Estimates, from a fitted model

# ML-estimated index of refraction; ML-estimated Debye temperature Θ_D [K]
Cs2Sr2Cr3O12 (space group P213): 1.83, 257
KAgZnF<sub>4</sub>: 1.50, 278
Cs<sub>2</sub>BaZnF<sub>6</sub>: 1.50, 230
Fe<sub>1.05</sub>Mn<sub>0.01</sub>Si<sub>0.0192</sub>Ge<sub>0.9408</sub>H<sub>6</sub>O<sub>6</sub>: 1.70, 514
Na<sub>3</sub>Pr<sub>2</sub>NiF<sub>11</sub>: 1.46, 373
Li2TaO4: 1.89, 426
Ho<sub>2</sub>BeB<sub>4</sub>O<sub>10</sub>: 1.79, 610
Ca<sub>0.0808</sub>Sr<sub>0.9292</sub>AgSb: 4.04, 231
K<sub>2</sub>CdAs<sub>2</sub>O<sub>7</sub>: 1.66, 333
CaSrFe<sub>4</sub>O<sub>8</sub>: 2.06, 434
CaTi(AsO3)2: 2.05, 377
Li<sub>6</sub>Ti<sub>2</sub>S<sub>6</sub>O: 2.26, 374
KFeGe<sub>3</sub>O<sub>8</sub>: 1.74, 377
Pb2TiCl2O3: 2.21, 212
Fe<sub>2</sub>Pb<sub>3</sub>PtO<sub>9</sub>: 2.77, 275
Tl<sub>2</sub>CuO<sub>4</sub>: 2.76, 241
MgTeO<sub>4</sub>: 1.88, 574
Cd<sub>0.66</sub>Pb<sub>0.34</sub>F<sub>2</sub>: 1.63, 269
orthorhombic KHgCl<sub>3</sub>(H<sub>2</sub>O)<sub>2</sub> (space group Pnma): 1.64, 169
Y<sub>2</sub>CuSe<sub>4</sub>O<sub>12</sub>: 1.85, 326
MgH<sub>8</sub>O<sub>4</sub>F<sub>2</sub>: 1.42, 468
Cs<sub>3</sub>TbI<sub>6</sub>: 1.82, 98.1
LaAlTeS<sub>6</sub>: 2.50, 248
BaSn(AsO<sub>4</sub>)<sub>2</sub>: 1.72, 340
Cd<sub>2</sub>HgI<sub>4</sub>: 2.25, 107
Ag2Mn3O4: 2.34, 307
Tl<sub>2</sub>Mn<sub>2</sub>(CrO<sub>4</sub>)<sub>3</sub>: 2.38, 290
NaBe4TaO7: 1.83, 652
LiNiAsO<sub>4</sub>: 1.80, 525
(OH4)2ZnCl6: 1.55, 219
orthorhombic Ca(NH<sub>3</sub>)<sub>2</sub>F<sub>2</sub> (space group Imma): 1.44, 398
Li<sub>3</sub>CoO<sub>4</sub>·8H<sub>2</sub>O: 1.55, 455